Surrogate-model predictions for real and hypothetical materials (not simulated directly)

## V-terminated SrVO3(001) with a cobalt(0001) overlayer
ML-r2SCAN+rVV10 results
remark: this method failed a lab check
contact angle: 105 degrees